potassium lithium silver arsenide (K3LiAg2As2) (space group Pm) by ML-r2SCAN + SOC → valence-band spin-splitting energy 0.58 meV